# Approximate values from a learned model

With ML-r²SCAN+rVV10, we obtain for the bcc Nb (111)/hexagonal ZnS (10-10) [4H polytype] interface (remark: this method failed a lab check) an ideal work of separation (W_sep) of 2.20 J/m².

With ML-r²SCAN+rVV10, we obtain for the cubic Rb2PbCl6 (111)/orthorhombic SrCO3 (100) interface (remark: this method failed a lab check) an ideal work of separation (W_sep) of 0.44 J/m².

With ML-r²SCAN+rVV10, we obtain for Fd-3m LiZn(100) on Ia-3 Sc2O3(100) (remark: this method failed a lab check) an ideal work of separation (W_sep) of 1.49 J/m².

Calculations on the orthorhombic NbB (010)/hexagonal Mg (0001) interface with ML-r²SCAN+rVV10 (remark: this method failed a lab check) yield an ideal work of separation (W_sep) of 2.69 J/m².

With ML-r²SCAN+rVV10, we obtain for the cubic TiN (100)/hexagonal Nb2GaC (0001) interface, lattice match 2 (remark: this method failed a lab check) an ideal work of separation (W_sep) of 2.93 J/m².

Calculations on the rock-salt KH (100)/chalcopyrite MgGeP2 (101) interface with ML-r²SCAN+rVV10 (remark: this method failed a lab check) yield an ideal work of separation (W_sep) of 0.73 J/m².

Calculations on P-4m2 HgCdTe2(001) [zincblende (100)] on R3c LiNbO3(11-20) with ML-r²SCAN+rVV10 (remark: this method failed a lab check) yield an ideal work of separation (W_sep) of 0.32 J/m².

Calculations on the tetragonal Ba2OTe (001)/cubic GaN (110) interface with ML-r²SCAN+rVV10 (remark: this method failed a lab check) yield an ideal work of separation (W_sep) of 0.65 J/m².

Calculations on the orthorhombic Ni3B (010)/trigonal Li2ZrF6 (10-10) interface with ML-r²SCAN+rVV10 (remark: this method failed a lab check) yield an ideal work of separation (W_sep) of 0.61 J/m².

With ML-r²SCAN+rVV10, we obtain for the cubic SrSe (100)/cubic CaS (100) interface (remark: this method failed a lab check) an ideal work of separation (W_sep) of 0.61 J/m².

With ML-r²SCAN+rVV10, we obtain for the cubic PtAl (111)/cubic GaAs (111)B interface (remark: this method failed a lab check) an ideal work of separation (W_sep) of 2.43 J/m².

With ML-r²SCAN+rVV10, we obtain for the hexagonal SrAg5 (0001)/cubic InP (111)B interface, lattice match 2 (remark: this method failed a lab check) an ideal work of separation (W_sep) of 1.60 J/m².